ML-DFT (r2SCAN) predicts that crystalline IrZn/HfO2, interfacial oxygen 4.5 nm⁻² (remark: a learned potential made the glass; this method failed a lab check) has a WF_eff of 5.12 eV.
ML-DFT (r2SCAN) predicts that crystalline MoW/HfO2 (remark: a learned potential made the glass; this method failed a lab check) has a WF_eff of 3.95 eV.
ML-DFT (r2SCAN) predicts that RhZr/Al2O3, interfacial oxygen 4.5 nm⁻² (remark: a learned potential made the glass; this method failed a lab check) has a WF_eff of 4.05 eV.
ML-DFT (r2SCAN) predicts that Ti3Be/ZrO2 (remark: a learned potential made the glass; this method failed a lab check) has a WF_eff of 3.76 eV.
ML-DFT (r2SCAN) gives ScZn/ZrO2 (remark: a learned potential made the glass; this method failed a lab check) a WF_eff of 3.64 eV.
ML-DFT (r2SCAN) gives Hf3Ca/ZrO2 (remark: a learned potential made the glass; this method failed a lab check) a WF_eff of 3.56 eV.
ML-DFT (r2SCAN) predicts that largely disordered AuTi/ZrO2, interfacial oxygen 4.5 nm⁻² (remark: a learned potential made the glass; this method failed a lab check) has a WF_eff of 3.92 eV.
ML-DFT (r2SCAN) predicts that Co3Lu on amorphous HfSiO4 (remark: a learned potential made the glass; this method failed a lab check) has a WF_eff of 3.86 eV.